formula  symmetry  method  hole mass [m_e]
C2H6N3O4VS  #9  ML-r²SCAN+rVV10  6.6
ZrTi3Si8O24  P32  ML-DFT (r2SCAN)  10.3
ScV2ZnAg2SbO11  #12  ML-r²SCAN+rVV10  5.7
SrSbO2N  #9  ML-DFT (r2SCAN)  1.41
KGe3As3  Pbam  ML-r²SCAN+rVV10  0.73
La3CrWO6S3  P63/m  ML-DFT (r2SCAN)  3.4
CuMg2AlSe4  #121  ML-r²SCAN+rVV10  2.45
RbAgF2  #122  ML-DFT (r2SCAN)  2.71
KAgHfSeS2  #11  ML-DFT (r2SCAN)  0.73
PbZnP2O7  P21/c  ML-DFT (r2SCAN)  4.6
Cs3Pb2PaO6  #164  ML-DFT (r2SCAN)  1.83
Sb5AlSe8  #82  ML-DFT (r2SCAN)  1.11
KLiCd3O4  #8  ML-DFT (r2SCAN)  2.52
SrSbSe2At  #63  ML-r²SCAN+rVV10  0.72
Ag2CaZrSi2O7F2  #14  ML-DFT (r2SCAN)  7.8
Ba2HfSnO6  #225  ML-DFT (r2SCAN)  2.06
Cu3BO3  R-3c  ML-DFT (r2SCAN)  3.6
C14H19NO3  #4  ML-DFT (r2SCAN)  11.6
Na6MnCl8  R-3m  ML-r²SCAN+U  6.3
Sc3Ta3In6Mo2O24  #2  ML-DFT (r2SCAN)  10.5
Fr4In2S5  #2  ML-r²SCAN+rVV10  6.8
ordered RbCuSe0.5S0.5  #8  ML-r²SCAN+rVV10  1.12
FeP16H6O24  #15  ML-DFT (r2SCAN)  29.0
iron indium selenide (FeIn2Se4)  #111  ML-DFT (r2SCAN)  5.2
Hg5Sb2O9(O2)  #15  ML-DFT (r2SCAN)  4.2
Cd3SiP2S2  #115  ML-DFT (r2SCAN)  0.62
Cs4RbK3H8  R-3m  ML-r²SCAN+rVV10  0.97
CsGe8H  #11  ML-DFT (r2SCAN)  0.33
La3CuAs2Te2  P-1  ML-DFT (r2SCAN)  0.80
C10H9N3O4  #2  ML-r²SCAN+rVV10  7.8
Cs2Cr2O7  #15  ML-DFT (r2SCAN)  27.7
K4NaCe4Ag3Cl24  #173  ML-r²SCAN+rVV10  12.2